A fitted model's guesses (not calculations)

ML-r2SCAN meta-GGA predicts that a dilute Ba dopant in Co in Im-3m, no. 229 has a dissolution energy from the elemental solute of 5.9 eV.

ML-r2SCAN meta-GGA gives amorphous magnesium aluminum oxide (Mg0.69Al0.31O1.155) (remark: a learned potential made the glass) an energy of formation of -2.9 eV per atom.

ML-HSE06 hybrid DFT predicts that amorphous Sb18Te48Se34 (remark: a learned potential made the glass) has a predicted energy gap excluding band tails of 1.2 eV.

ML-r2SCAN+rVV10 gives amorphous zinc boron gallium oxide (Zn0.55B0.32Ga0.13O1.225) (remark: a learned potential made the glass) a formation energy E_f of -2.0 eV per atom.

an ML model of a learned potential predicts that amorphous S-As-Sb (17 at.% As and 15 at.% Sb, balance S) has a dens. of 3.2 g cm⁻³.

ML-r2SCAN meta-GGA predicts that Cr2LaNaO8 in I-4m2, no. 119 has a predicted Eg of 2.6 eV.

ML-r2SCAN+rVV10 predicts that amorphous Te-Ge-Si (7 at.% Ge and 5 at.% Si, balance Te) (remark: a learned potential made the glass) has a formation energy E_f of 0.1 eV per atom.

ML-r2SCAN meta-GGA predicts that the (001) surface of K8Sr2La4HgO3 in Pmmm has an electron work function of 2.3 eV.

ML-r2SCAN meta-GGA gives Sr9Fe2N8 in C2/m a hole effective mass of 3 m₀.

ML-r2SCAN+U and HSE06 predicts that ordered Zn0.4Cd0.6F2 in Ccc2, no. 37 has a static dielectric constant of 9.

ML-r2SCAN meta-GGA predicts that a Nb3Se3S(30-31) slab in P6_3/m, no. 176 has an energy of hydrogen adsorption with the regularized-restored SCAN (r²SCAN) functional of -0.5 eV.

ML-r2SCAN with HSE06 band edges predicts that Cd on Zn's site in Zn3TeS2 in Cc (remark: further charges may be stable) has an acceptor ionization energy (0/1-) of 2.7 eV.